Machine-learning estimates, not calculations

Within ML-predicted r2SCAN+rVV10, trigonal La2O2Se(01-11) on trigonal Sm2O2Se(01-11) is found to have a work of separation of 1.2 J/m2. Within ML-predicted r2SCAN+rVV10, orthorhombic ScGe(111) on orthorhombic Pd2B(101) is found to have a work of separation of 2.7 J/m2. bcc Li(100) on tetragonal BaHI(001) was studied in ML-predicted r2SCAN+rVV10 (remark: this method failed a lab check: work of separation), where its work of separation equals 0.2 J/m2. Within ML-predicted r2SCAN+rVV10, P63/mmc Pt2Si3(10-10) on I4/mcm Ba3TiS5(001) (remark: this method failed a lab check: work of separation) is found to have a work of separation of 1.1 J/m2. cubic LaPb3(100) on hexagonal Be(10-10) was studied in ML-predicted r2SCAN+rVV10, where its work of separation equals 2.1 J/m2. Within ML-predicted r2SCAN+rVV10, CsCl-type NdZn(110) on rhombohedral PdCoO2(0001) is found to have a work of separation of 4.5 J/m2. monoclinic MoO2(010) on delafossite PtCoO2(0001) was studied in ML-predicted r2SCAN+rVV10, where its work of separation equals 3.7 J/m2. cubic CoGa(110) on cubic CsCl(100) was studied in ML-predicted r2SCAN+rVV10 (remark: this method failed a lab check: work of separation), where its work of separation equals 0.4 J/m2. monoclinic AlNbO4(110) on tetragonal CsAuCl3(112) was studied in ML-predicted r2SCAN+rVV10, where its work of separation equals 0.5 J/m2. orthorhombic BaBr2(001) on orthorhombic As2O5(101) was studied in ML-predicted r2SCAN+rVV10, where its work of separation equals 0.7 J/m2. Within ML-predicted r2SCAN+rVV10, tetragonal Ta2Ni(110) on tetragonal Fe2B(211) is found to have a work of separation of 4.9 J/m2. P21/c Ba2Bi2O5(100) on Fm-3m AgCl(100) was studied in ML-predicted r2SCAN+rVV10, where its work of separation equals 0.6 J/m2. cubic Nb3Sn(111) on δ-NbN(100) was studied in ML-predicted r2SCAN+rVV10, where its work of separation equals 2.7 J/m2. hcp Lu(0001) on tetragonal ThOTe(001) was studied in ML-predicted r2SCAN+rVV10 (remark: this method failed a lab check: work of separation), where its work of separation equals 1.6 J/m2. Within ML-predicted r2SCAN+rVV10, a film of Cd(0001) on 4H-type SiC(11−20) (remark: this method failed its lab check) is found to have a work of separation of 1.4 J/m2. Within ML-predicted r2SCAN+rVV10, trigonal PtSe2(0001) on cubic MgAu(110) is found to have a work of separation of 0.8 J/m2. monoclinic ScAl3N4(010) [wurtzite (11-20)] on rocksaline MgMoN2(0001) was studied in ML-predicted r2SCAN+rVV10, where its work of separation equals 2.2 J/m2. Within ML-predicted r2SCAN+rVV10, P42/mnm RuO2(110) on Pm-3n Nb3Ge(100) is found to have a work of separation of 4.5 J/m2. cubic CoSi2(110) on cubic K2O(111) was studied in ML-predicted r2SCAN+rVV10 (remark: this method failed a lab check: work of separation), where its work of separation equals 0.7 J/m2. Within ML-predicted r2SCAN+rVV10, Im-3m Na(100) on Fm-3m LaN(100) (remark: this method failed a lab check: work of separation) is found to have a work of separation of 0.4 J/m2. Within ML-predicted r2SCAN+rVV10, hexagonal NbSi2(0001) on orthorhombic FeP2(010) (remark: this method failed a lab check: work of separation) is found to have a work of separation of 2.7 J/m2. monoclinic TaTe2(20-1) on orthorhombic TiSi(210) was studied in ML-predicted r2SCAN+rVV10, where its work of separation equals 0.8 J/m2. Within ML-predicted r2SCAN+rVV10, hexagonal LaCu2(10-11) on bcc Mo(110) is found to have a work of separation of 3.1 J/m2. B2 TbMg(100) on cubic YSe(100) was studied in ML-predicted r2SCAN+rVV10, where its work of separation equals 1.4 J/m2. Within ML-predicted r2SCAN+rVV10, C2/m Nb2Se(001) on I41/amd ScVO4(101) (remark: this method failed a lab check: work of separation) is found to have a work of separation of 1 J/m2. Within ML-predicted r2SCAN+rVV10, cubic BaSnO3(110) on pyrite-type RuSe2(100) is found to have a work of separation of 1 J/m2. Within ML-predicted r2SCAN+rVV10, cubic Ni3Ge(100) on monoclinic Pd7Se2(001) is found to have a work of separation of 3.7 J/m2. a film of Na(110) on TiSi-terminated Ti5Si3(0001) was studied in ML-predicted r2SCAN+rVV10 (remark: this method has passed no lab check, and failed one on pairs that react), where its work of separation equals 1.2 J/m2. rock-salt LiI(110) on tetragonal CuInSe2(110) was studied in ML-predicted r2SCAN+rVV10, where its work of separation equals 0.6 J/m2. hexagonal LiPd(0001) on rhombohedral Al4C3(0001) was studied in ML-predicted r2SCAN+rVV10 (remark: this method failed a lab check: work of separation), where its work of separation equals 1.6 J/m2. Within ML-predicted r2SCAN+rVV10, tetragonal Sn(110) on fcc Ni(100) is found to have a work of separation of 2.9 J/m2. 1T'-MoTe2(001) on orthorhombic Fe3Al2Si4(001) was studied in ML-predicted r2SCAN+rVV10, where its work of separation equals 1.5 J/m2.